ML-r²SCAN predicts that Ba$_2$SnO$_3$ in P6$_3$/mcm has a reflectivity below the band gap of 0.13.
ML-HSE06 gives BaGa$_2$SiO$_6$ in P6$_3$/mcm a reflectivity below the band gap of 0.08.